# ML estimates for materials that may not exist (not first-principles results)

| Formula | Symmetry | Theory | Reflectance (550 nm) [%] |
|---|---|---|---|
| tetragonal AlInPdNi | No. 99 | ML-r²SCAN | 43.0 |